Calculated results with some random noise added

monoclinic HfO2, Nb on the Hf site beside substitutional Lu on the Hf sublattice
functional: approximate HSE06
fixed-charge binding energy (q = +1): 0.01 eV

bulk hexagonal BN, N at a site normally held by B and N occupying one B site on neighbouring sites
functional: approximate HSE06
remark: the host may rearrange around N_B–N_B(-1); the host may rearrange around N_B(-1)
binding energy (positive if they attract) (N_B(-1) + N_B(0) → N_B–N_B(-1)): 0.77 eV

α-quartz SiO2 (space group P3221), Mg substituting for Si adjacent to substitutional C on the O site
functional: approximate HSE06
remark: C_O–Mg_Si(+1) may not be converged
charge-conserving binding energy for C_O(+2) + Mg_Si(-1) → C_O–Mg_Si(+1): 7.54 eV

θ-Al2O3 (space group C2/m), O vacancy directly beside the N_O substitutional defect
functional: approximate HSE06
binding energy with pair and constituents neutral: 1.73 eV

diamond cubic Si, Sb on Si's site next to Te on Si's site
functional: approximate HSE06
binding energy of the +3 complex: -1.09 eV

4H-SiC (space group P63mc), S on C's site next to Si on C's site
functional: approximate HSE06
equilibrium binding energy at the valence band's top: -0.45 eV

diamond-cubic Ge, In at a site normally held by Ge immediately neighbouring a single S atom replacing Ge
functional: approximate HSE06
binding energy (positive if they attract) (Fermi level at mid-gap): 1.23 eV

beta-Ga2O3 (space group C2/m), Cl_O-Li_Ga complex
functional: approximate HSE06
binding energy (attraction positive) for Cl_O(+1) + Li_Ga(-2) → Cl_O–Li_Ga(-1): 1.64 eV

wurtzite AlN (space group P63mc), one H atom in an interstitial position with a vacant N site as its nearest neighbour
functional: approximate HSE06
binding energy (positive if they attract) (between neutral defects): 3.56 eV

hexagonal La2O3, Si on the La sublattice and Al occupying one La site on neighbouring sites
functional: approximate HSE06
binding energy for E_F pinned at the host's own trapped hole's level: 0.01 eV